Q: What does ML-r²SCAN give for a-ZrO2-SiO2-TiO2 (27 mol% SiO2 and 22 mol% TiO2, balance ZrO2) (remark: a learned potential made the glass)?
A: The low-frequency dielectric constant is 16.4.

Task: estimate the ML-r²SCAN result for the amorphous hafnium oxide–crystalline MgMo interface, with 7 O/nm² at the interface (remark: a learned potential made the glass; this method failed a lab check).
Answer: effective work function of the metal on the dielectric 3.50 eV

Q: What does ML-r²SCAN+rVV10 give for the (0001) surface of TlNaSe2 (space group R-3m)?
A: The E_vac − E_VBM is 4.24 eV.

Q: What does ML-r²SCAN with hybrid band edges give for amorphous Ta0.6Zr0.4O2.3 deposited on Si3Ge (remark: a learned potential made the glass; this method failed a lab check)?
A: The conduction band offset (CBO, Ta0.6Zr0.4O2.3 minus Si3Ge) is 0.99 eV.